Machine-learning estimates, not calculations

Q: What does ML-estimated HSE06 give for Ni at an interstitial site next to P at a site normally held by Hf in o-HfO2 [Pca21] (remark: shallow levels aren't counted)?
A: The ε(+1/-1) referenced to the valence band edge is 4.11 eV.

Q: What does surrogate HSE06 give for the La_Al-P_Al complex in wurtzite AlN (remark: shallow levels aren't counted)?
A: The transition level for +2/0 relative to the VBM is 3.83 eV.

Q: What does ML-estimated HSE06 give for a nearest-neighbor pair of substitutional niobium on the aluminum sublattice and bromine at an arsenic site in zinc-blende AlAs (remark: shallow levels aren't counted)?
A: The location of ε(+3/+2) above the valence band edge is 0.13 eV.

Task: estimate the ML-estimated HSE06 result for F on N's site next to interstitial Ga in wurtzite GaN (remark: shallow levels aren't counted).
Answer: 0/-1 charge-state transition energy above the VBM 3.1 eV

Task: estimate the ML-HSE06 result for the nearest-neighbour pair of an extra F atom between lattice sites and one C atom in place of a host O atom in A-type La2O3 (remark: shallow levels aren't counted).
Answer: +5/+3 ionization level above the VBM 2.39 eV

Task: estimate the surrogate HSE06 result for a nearest-neighbor pair of a Ni interstitial and a Be atom occupying a Si site in hafnon, HfSiO4 (remark: shallow levels aren't counted).
Answer: transition level above valence band (0/-1) 3.76 eV

Q: What does surrogate HSE06 give for a cobalt interstitial paired with an iron atom at an interstitial site in rock-salt MgO (remark: shallow levels aren't counted)?
A: The transition level above valence band (+4/+3) is 1.97 eV.

Task: estimate the ML-estimated HSE06 result for an interstitial Cu atom next to the B_C substitutional defect in 4H-SiC (remark: shallow levels aren't counted).
Answer: (+1/0) level measured from the valence band maximum 0.26 eV

Q: What does estimated HSE06 give for a vacancy of O next to interstitial Ni in C-type Y2O3 (remark: shallow levels aren't counted)?
A: The position of the -1/-2 level above the VBM is 5.38 eV.

Task: estimate the ML-predicted HSE06 result for the As_In-O_P pair in cubic InP [F-43m] (remark: shallow levels aren't counted).
Answer: 0/-1 ionization level above the VBM 1.31 eV

Task: estimate the surrogate HSE06 result for a complex of substitutional S on the O sublattice and a W_Al substitution in theta-Al2O3 (remark: shallow levels aren't counted).
Answer: +1/0 thermodynamic level (from VBM) 4.37 eV

Task: estimate the estimated HSE06 result for In in place of one Sn atom paired with In at a Sn site in rutile SnO2 (remark: shallow levels aren't counted).
Answer: transition level above valence band (0/-1) 0.92 eV

Q: What does ML-estimated HSE06 give for a N_O substitution paired with interstitial nickel in α-quartz GeO2 [P3121] (remark: shallow levels aren't counted)?
A: The transition level above valence band (+2/+1) is 1.16 eV.

Task: estimate the ML-predicted HSE06 result for S on As's site next to Ti on Ga's site in zinc-blende GaAs (remark: shallow levels aren't counted).
Answer: +1/0 ionization level above the VBM 1.24 eV

Q: What does ML-predicted HSE06 give for Zr on the In site beside La on the In site in bixbyite In2O3 (remark: shallow levels aren't counted)?
A: The transition level above valence band (+2/+1) is 0.13 eV.

Q: What does ML-predicted HSE06 give for the Bi_C-S_C pair in C [Fd-3m] (remark: shallow levels aren't counted)?
A: The thermodynamic +1/0 level above the valence band is 3.59 eV.

Q: What does ML-HSE06 give for N on S's site next to a vacancy of Zn in zinc-blende ZnS [F-43m] (remark: shallow levels aren't counted)?
A: The location of ε(-2/-3) above the valence band edge is 1.96 eV.

Task: estimate the ML-HSE06 result for interstitial K and an interstitial Cl atom on neighbouring sites in sinoite (Si2N2O) (remark: shallow levels aren't counted).
Answer: transition level for +1/0 relative to the VBM 1.89 eV

Q: What does estimated HSE06 give for a complex of substitutional Sr on the Zr sublattice and a N_i interstitial in monoclinic ZrO2 (remark: shallow levels aren't counted)?
A: The transition level above valence band (+3/+1) is 0.8 eV.

Task: estimate the surrogate HSE06 result for I on O's site next to interstitial F in beta-Ga2O3 [C2/m] (remark: shallow levels aren't counted).
Answer: +2/+1 level relative to the VBM 1.25 eV

Q: What does surrogate HSE06 give for Zr on the Ga sublattice in the first coordination shell of substitutional S on the P site in zinc-blende GaP [F-43m] (remark: shallow levels aren't counted)?
A: The ε(+2/+1) − E_V is 1.2 eV.

Q: What does ML-predicted HSE06 give for the Be-on-In substitution directly beside W substituting for Zn in crystalline InGaZnO4, with Ga and Zn ordered in rows (remark: shallow levels aren't counted)?
A: The +2/+1 thermodynamic level (from VBM) is 2.45 eV.

Q: What does ML-predicted HSE06 give for a nearest-neighbor pair of substitutional Y on the Ti sublattice and Sn on the Ti site in anatase TiO2 (remark: shallow levels aren't counted)?
A: The location of ε(0/-1) above the valence band edge is 0.98 eV.

Task: estimate the surrogate HSE06 result for Ag at a Hf site paired with Sr on the Hf site in Hf0.5Zr0.5O2 in hafnia's polar orthorhombic form, with Hf and Zr in alternate (001) planes (remark: shallow levels aren't counted).
Answer: location of ε(-1/-3) above the valence band edge 1.53 eV

Q: What does ML-estimated HSE06 give for a vacant Sr site paired with a Fe_i interstitial in tetragonal SrTiO3 (remark: shallow levels aren't counted)?
A: The energy of the +3/+1 transition above the valence band top is 0.62 eV.

Task: estimate the ML-HSE06 result for the Mg_Mo-Mo_S complex in 2H-MoS2 [P63/mmc] (remark: shallow levels aren't counted).
Answer: thermodynamic charge transition level (0/-1) from the valence band 0.47 eV

Q: What does estimated HSE06 give for substitutional Sb on the Zn site and an interstitial Cr atom side by side in wurtzite ZnO (remark: shallow levels aren't counted)?
A: The E(+2/+1) − E_VBM is 1.76 eV.

Task: estimate the ML-estimated HSE06 result for Y on Al's site next to interstitial Fe in rhombohedral perovskite LaAlO3 (remark: shallow levels aren't counted).
Answer: +1/0 level relative to the VBM 3.91 eV

Q: What does surrogate HSE06 give for Al on B's site next to Cu on B's site in bulk hexagonal BN (remark: shallow levels aren't counted)?
A: The -1/-2 charge-state transition energy above the VBM is 3.15 eV.

Q: What does ML-HSE06 give for a carbon atom occupying an oxygen site paired with phosphorus on the oxygen site in ceria (CeO2) (remark: shallow levels aren't counted)?
A: The +1/-1 level, VBM-referenced is 2.74 eV.

Task: estimate the ML-HSE06 result for a complex of substitutional Na on the Si site and one Ge atom in place of a host Si atom at nearest-neighbour separation in α-quartz SiO2 (remark: shallow levels aren't counted).
Answer: ε(+1/0) above the valence band maximum 1.46 eV

Task: estimate the ML-estimated HSE06 result for the Co_i-Mn_i pair in diamond cubic Si [Fd-3m] (remark: shallow levels aren't counted).
Answer: ε(+2/+1) above the valence band maximum 0.56 eV